crystal	symmetry	functional	reflectance at a wavelength of 650 nm [%]
orthorhombic Cu₄ZnAl₃	Pmma	ML-r²SCAN	65.6
rhombohedral Pt₃TiSe₈	R-3m	ML-r²SCAN+rVV10	43.0